Within ML-r2SCAN+U shifted to the HSE06 gap, Cu₃TiSn₂P₆O₂₄ (space group R3) is found to have an absorption coefficient at 589 nm from direct transitions of 0 per μm. Within ML-r2SCAN+rVV10, a Mo(110) coating on NiGe(111) (MnP type) is found to have an interfacial separation of 2.0 angstrom.